Estimates from a network trained on simulations.

Calculations on melt-quenched amorphous Hf0.91La0.09O1.47N0.32 with ML-r²SCAN with HSE06's shift (remark: a learned potential made the glass; this method failed a lab check) yield an estimated Tauc gap of 4.01 eV.
With ML-r²SCAN with HSE06's shift, we obtain for melt-quenched amorphous Ge3Sb10Te87 (at.%) (remark: a learned potential made the glass; this method failed a lab check) an estimated Tauc gap of 0.47 eV.
With ML-r²SCAN with HSE06's shift, we obtain for amorphous Sb18Ge70Te12 (remark: a learned potential made the glass; this method failed a lab check) an estimated Tauc gap of 0.27 eV.
With ML-r²SCAN with HSE06's shift, we obtain for melt-quenched amorphous Sb7Se56S37 (at.%) (remark: a learned potential made the glass; this method failed a lab check) an estimated Tauc gap of 1.58 eV.
With ML-r²SCAN with HSE06's shift, we obtain for amorphous La52W20Zn16Ge12 oxide (remark: a learned potential made the glass; this method failed a lab check) an estimated Tauc gap of 4.45 eV.
Calculations on amorphous Ge68Al32 oxide with ML-r²SCAN with HSE06's shift (remark: a learned potential made the glass; this method failed a lab check) yield an estimated Tauc gap of 4.53 eV.
With ML-r²SCAN with HSE06's shift, we obtain for melt-quenched amorphous HfO2–MgO–Sc2O3 (53.6 mol% HfO2, 37.2 mol% MgO, 9.3 mol% Sc2O3) (remark: a learned potential made the glass; this method failed a lab check) an estimated Tauc gap of 5.58 eV.
With ML-r²SCAN with HSE06's shift, we obtain for melt-quenched amorphous Al2O3–ZrO2 (75.4 mol% Al2O3, 24.6 mol% ZrO2) (remark: a learned potential made the glass; this method failed a lab check) an estimated Tauc gap of 5.63 eV.
Calculations on amorphous Si65B35 oxynitride with 46% N with ML-r²SCAN with HSE06's shift (remark: a learned potential made the glass; this method failed a lab check) yield an estimated Tauc gap of 5.12 eV.
With ML-r²SCAN with HSE06's shift, we obtain for melt-quenched amorphous HfO2–PbO–Al2O3 (50.8 mol% HfO2, 38.7 mol% PbO, 10.5 mol% Al2O3) (remark: a learned potential made the glass; this method failed a lab check) an estimated Tauc gap of 3.55 eV.
Calculations on melt-quenched amorphous SiO2–Al2O3–HfO2 (59.5 mol% SiO2, 19 mol% Al2O3, 21.4 mol% HfO2) with ML-r²SCAN with HSE06's shift (remark: a learned potential made the glass; this method failed a lab check) yield an estimated Tauc gap of 6.20 eV.
With ML-r²SCAN with HSE06's shift, we obtain for amorphous La54Y36Sr10 oxynitride with 33% N (remark: a learned potential made the glass; this method failed a lab check) an estimated Tauc gap of 2.86 eV.